Crystal, Functional, Remark, Electron barrier [eV]
TiIr3 on SiGe(110), ML-r2SCAN with HSE06 band edges, this method failed a lab check, 0.7